At the ML-DFT-r2SCAN level, CaTa$_6$Nb$_4$In$_4$Mo$_2$ (P2$_1$/m) shows an estimated VBM–CBM gap of 0.00 eV.

At the ML-DFT-r2SCAN level, Rb$_2$KCuF$_6$ (I4/m) (remark: without LO-TO splitting) shows a highest Γ-point phonon frequency of 534 cm^-1.

According to ML-r2SCAN+rVV10, the AuIn$_2$ (111)–BiOI monolayer interface has an ideal work of separation (unrelaxed) of 0.30 J m-2.

According to ML-r2SCANh, AsSb$_3$O$_7$ (P$\bar{1}$) has an electronic dielectric constant of 4.21.

According to ML-r2SCAN+rVV10, a-SiGeAlO$_x$ (Si:Ge:Al = 80:14:6) (remark: a learned potential made the glass) has an elastic modulus of 65 GPa.

According to ML-r2SCAN+rVV10 with HSE06 band edges, W$_5$Si$_3$ (110) on Al$_4$C$_3$ (0001) (remark: this method failed a lab check) has a barrier height Φ$_{Bn}$ of 0.80 eV.

According to ML-DFT-r2SCAN, a dilute Mg impurity in Ru (P6$_3$/mmc) has a solution enthalpy referenced to the pure solute element of 0.97 eV.

At the ML-HSE06 + SOC level, the InGaN (6.25% In)–AlGaN (87.5% Al) heterointerface (substrate: Al$_{0.625}$Ga$_{0.375}$N(0001)) (remark: this method failed a lab check) shows an electron barrier from In$_{0.0625}$Ga$_{0.9375}$N into Al$_{0.875}$Ga$_{0.125}$N of 1.37 eV.

According to ML-GW (G0W0 from r2SCAN), Rb$_2$NaEuF$_6$ (I4/m) has an estimated VBM–CBM gap of 6.24 eV.

At the ML-DFT-r2SCAN level, the crystalline NbYN$_2$/a-Al$_2$O$_3$ interface (remark: a learned potential made the glass; this method failed a lab check) shows a Φ$_m$,eff of 3.27 eV.

At the ML-r2SCAN+rVV10 level, the CrCu$_2$Te$_4$ bilayer (remark: this method failed a lab check) shows a work of separation W$_{sep}$ of 0.394 J m-2.

At the ML-r2SCAN+rVV10 with HSE06 band edges level, Ni (111) on top of scheelite-type CaMoO$_4$ (001) shows a barrier height Φ$_{Bn}$ of 0.72 eV.

According to ML-DFT-r2SCAN, Ni2Ir (C2/m) has a Drude plasma energy ħΩ_p of 4.70 eV.

At the ML-r2SCAN+rVV10 level, Im-3m Ta(100) on Pm-3m CsAu(110) (remark: this method failed a lab check) shows a W$_{sep}$ of 1.34 J m-2.

According to ML-DFT-r2SCAN, Sc$_2$Al$_3$Ga$_3$N$_8$ (Imm2) has an isotope-pure κ$_{ph}$ at T = 300 K, averaged over directions (BTE, r2SCAN) of 57 W/(m K).

At the ML-HSE06 + SOC level, the GaAsP (12.5% P)–InGaAs (87.5% In) heterointerface (substrate: GaAs(001)) (remark: this method failed a lab check) shows a hole barrier from GaAs$_{0.875}$P$_{0.125}$ into In$_{0.875}$Ga$_{0.125}$As of -0.35 eV.

According to ML-HSE06 + SOC, In0.875Ga0.125P/InAs0.5P0.5 on GaAs0.6875Sb0.3125(001) (remark: this method failed a lab check) has a hole barrier from In$_{0.875}$Ga$_{0.125}$P into InAs$_{0.5}$P$_{0.5}$ of -0.37 eV.

At the ML-DFT-r2SCAN level, a neutral Zr vacancy in RhZr4Te8 (P-3m1) (Zr-rich) shows a defect formation enthalpy ΔH$_f$ of 2.59 eV.

At the ML-r2SCAN+rVV10 with HSE06 band edges level, Ba$_3$As$_{14}$ (010) on an Y$_2$SiO$_5$ (10$\bar{1}$) substrate shows a hole barrier from Ba$_3$As$_{14}$ into Y$_2$SiO$_5$ of 2.93 eV.

According to an ML model of the study of a defect (r2SCAN, against HSE06's band edges), Ru$_{\mathrm{V}}$ in Zn$_4$V$_2$O$_9$ (P2$_1$) (remark: further charges may be stable) has a mid-gap defect formation energy in the most favourable chemical-potential limit of 1.65 eV.

According to ML-RPBE, the (100) surface of Ir2Ti3Si (Fd-3m) has a CH$_3$ adsorption energy (RPBE) of 0.15 eV.

According to ML-r2SCAN+rVV10, Rb$_2$Sr$_3$Cl$_8$ (C2/m) has an electron effective mass m* of 0.48 mₑ.

At the ML-r2SCAN+rVV10 with HSE06 band edges level, Ti$_2$GaN (0001) on B$_6$P (10$\bar{1}$1), coincidence cell 2 (remark: this method failed a lab check) shows a barrier height Φ$_{Bn}$ of 1.18 eV.

At the ML model of the study of a defect (r2SCAN, against HSE06's band edges) level, Se$_{\mathrm{S}}$ in ZnBeS$_2$ (R3m) (remark: further charges may be stable) shows a mid-gap defect formation energy in the most favourable chemical-potential limit of 0.08 eV.